Estimates for ideal, clean interfaces

crystal & theory & remark & result \\
\hline
Ir(001) deposited on anti-anatase-type Mo2N(100) & ML-r²SCAN+rVV10 & this method has passed no lab check, and failed one on pairs that react & work of separation (WoS) 4.8 J/m2 \\
I4/mcm SrS2(112) on Imma NiFe2O4(100) [spinel (110)] & ML-r²SCAN+rVV10 & - & work of interfacial separation 1.3 J/m2 \\
Co(0001) [P63/mmc]/YRh2(111) [Fd-3m] & ML-r²SCAN+rVV10 & - & work of interfacial separation 3.2 J/m2 \\
Hf5Ge3(0001) [P63/mcm]/AlP(111)A [F-43m] & ML-r²SCAN+rVV10 & this method failed a lab check: work of separation & work of interfacial separation 2.7 J/m2 \\
P4/mmm TiAlN2(001) [rock salt (100)] on Cmcm ScSi(010) & ML-r²SCAN+rVV10 & - & work of interfacial separation 1.7 J/m2 \\
Cmcm CrB(010) on Im-3m Mo(110) & ML-r²SCAN+rVV10 & - & work of interfacial separation 5.4 J/m2 \\
Fm-3m PbTe(110) on Cmc21 HfGeTe4(010) & ML-r²SCAN+rVV10 & - & work of interfacial separation 0.3 J/m2 \\
VH2(110) [Fm-3m]/CuInSe2(110) [I-42d] & ML-r²SCAN+rVV10 & this method failed a lab check: work of separation & work of interfacial separation 1.3 J/m2 \\
TmIn3(111) [Pm-3m]/NiSi2(111) [Fm-3m] & ML-r²SCAN+rVV10 & - & work of interfacial separation 2 J/m2 \\
ScGe(010) [Cmcm]/CuAu(110) [P4/mmm] & ML-r²SCAN+rVV10 & - & work of interfacial separation 2.4 J/m2 \\
NbB2(11-20) [P6/mmm]/Pt(100) [Fm-3m] & ML-r²SCAN+rVV10 & - & work of interfacial separation 5.1 J/m2 \\
P21/m ZrS3(001) on I41/a CaMoO4(001) & ML-r²SCAN+rVV10 & - & work of interfacial separation 0.3 J/m2 \\
PtTe(0001) [R-3m]/ThP(100) [Fm-3m] & ML-r²SCAN+rVV10 & - & work of interfacial separation 1.1 J/m2 \\
AgMg(110) deposited on rock salt-type ZrC(001) & ML-r²SCAN+rVV10 & this method has passed no lab check, and failed one on pairs that react & work of separation (WoS) 1.6 J/m2 \\
P21/c Mg3P2O8(011) on P3121 GeO2(10-10) & ML-r²SCAN+rVV10 & - & work of interfacial separation 1.6 J/m2 \\
Pd2B(110) [Pnnm]/BaSiF6(11-20) [R-3m] & ML-r²SCAN+rVV10 & this method failed a lab check: work of separation & work of interfacial separation 0.4 J/m2 \\